- ZrIr₃–AlP(001) interface: ML-r2SCAN interface energy 0.54 J/m^2
- Zr2Si on BAs(001): ML-r2SCAN interface energy 0.63 J/m^2
- Ta₅Si₃–InGaP₂(110) interface: ML-r2SCAN interface energy 1.19 J/m^2
- HfSi₂–BeTe(110) interface: ML-r2SCAN interface energy 0.76 J/m^2